bilayer NiCl2O8 / ML-r²SCAN+rVV10 (remark: this method failed a lab check) / separation work 0.186 J m⁻²
two-layer TaRuTe4 / ML-r²SCAN+rVV10 (remark: this method failed a lab check) / separation work 0.365 J m⁻²
two-layer LaIn2Se4 / ML-r²SCAN+rVV10 (remark: this method failed a lab check) / separation work 0.285 J m⁻²
two-layer CoSe / ML-r²SCAN+rVV10 (remark: this method failed a lab check) / separation work 0.380 J m⁻²
two-layer V2BiS2 / ML-r²SCAN+rVV10 (remark: this method failed a lab check) / separation work 0.407 J m⁻²
bilayer SbF4 / ML-r²SCAN+rVV10 (remark: this method failed a lab check) / separation work 0.372 J m⁻²
two-layer YTe2Se / ML-r²SCAN+rVV10 (remark: this method failed a lab check) / separation work 0.387 J m⁻²
two-layer Ni2PTe2 / ML-r²SCAN+rVV10 (remark: this method failed a lab check) / separation work 0.361 J m⁻²
two-layer CuInTi2Se6 / ML-r²SCAN+rVV10 (remark: this method failed a lab check) / separation work 0.334 J m⁻²
two-layer LiSiTe3 / ML-r²SCAN+rVV10 (remark: this method failed a lab check) / separation work 0.276 J m⁻²
bilayer NaNH3I / ML-r²SCAN+rVV10 (remark: this method failed a lab check) / separation work 0.280 J m⁻²
two-layer Ta3HfSe8 / ML-r²SCAN+rVV10 (remark: this method failed a lab check) / separation work 0.341 J m⁻²
two-layer TiVSe4 / ML-r²SCAN+rVV10 (remark: this method failed a lab check) / separation work 0.349 J m⁻²
bilayer CrPS4 / ML-r²SCAN+rVV10 (remark: this method failed a lab check) / separation work 0.254 J m⁻²
two-layer AuTeBr / ML-r²SCAN+rVV10 (remark: this method failed a lab check) / separation work 0.265 J m⁻²
two-layer CoCl2 / ML-r²SCAN+rVV10 (remark: this method failed a lab check) / separation work 0.207 J m⁻²